## I222 Ag2BaSnSe4(100) on Fm-3m MgSe(100)
ML-r²SCAN+rVV10 with HSE06 band edges results
valence band offset Ev(film) − Ev(substrate): 0.99 eV

## Mn2As4O13 (No. 20)
ML-r²SCAN+U results
E_form: -1.48 eV atom⁻¹

## GaN(000-1)–Y2Au interface
ML-r2SCAN results
interfacial energy per unit area (γ_int): -0.06 J/m²

## SnSe2(0001) [P-3m1]/Sr4P2O(101) [I4/mmm] heterostructure
ML-r²SCAN+rVV10 with HSE06 band edges results
valence band offset Ev(film) − Ev(substrate): -0.73 eV